compound	space group	functional	remark	result
cubic intermetallic Cu3Mo5	#229	ML-r2SCAN	-	Young's modulus 240 GPa
amorphous As75Cu25 oxynitride with 38% N	-	ML-r2SCAN+rVV10	a learned potential made the glass	mean coordination of the cations 4.46